Estimates, from a fitted model

For each compound: ML-estimated band gap energy [eV]; ML-estimated hardness [GPa]; ML-estimated melting point [K]; ML-estimated Young's modulus [GPa]
Cd0.03In0.97P0.95Te0.05 = 1.36 4.53 1232 79
Mo2OBr2 = 1.82 2.66 997 38.0
Ba2Co0.94Ni0.06O4 = 1.16 4.59 1519 79
Na3MoO4Br = 4.46 1.84 1035 42.6
LaBiCo2S6 = 0.68 2.73 1297 76
K3Bi2Br9 = 2.63 0.457 778 17.5
Sn0.8Pb0.2Cl2 = 3.68 0.51 550 24.6
Rb3GeScSe7 = 1.78 1.72 1019 29.1
RbBaEuSiS5 = 2.05 2.40 1374 44.4
Ga0.07SePb0.93 = 0.34 0.55 1242 63
Ta2CrSI4O17 = 2.60 4.60 1086 73
Zn0.99CdHg0.01S2 [P63mc] = 2.82 1.65 1614 64
Ce0.93Sm0.07O1.9 = 3.20 8.6 2735 214
AgIn0.3Al0.7Se2 = 2.12 1.84 1171 44.8
EuMnTiTe4 = 0.38 1.59 1205 46.0
Ca2Si0.74Ge0.26 = 1.21 2.52 1528 57
Y2Na0.24Li0.06O2.92 = 6.10 8.5 2295 163
Nb3In2Br9 = 1.10 1.48 829 29.9
Li4AsSe4 = 2.09 1.55 859 30.5
La0.95Ce0.05Br1.82I1.18 = 3.90 0.95 1020 32.1
KBi0.8Sb0.2Se2 = 0.85 0.85 1048 43.8
LaTeCl0.5Br0.5 [P4/nmm] = 1.73 1.91 1435 64
CsAlSn2Se6 = 2.11 2.06 1027 30.0
ZnGaGeP3 = 1.92 9.6 1288 129
B0.9Ga0.1P [Imm2] = 2.02 22.8 2021 306
ZnCu2(PS3)2 = 2.51 3.03 991 56
YMg2Bi2 = 0.18 2.32 1321 68
TmHO = 4.23 6.6 1989 168
InSb0.9Bi0.1 = 0.10 2.25 719 53
Ba3Ge2O7 = 4.94 4.24 1752 80
Mn7As10Br8O18 = 3.15 1.79 864 42.2
Yb2ZnO4 [Fd-3m] = 4.27 8.8 2327 166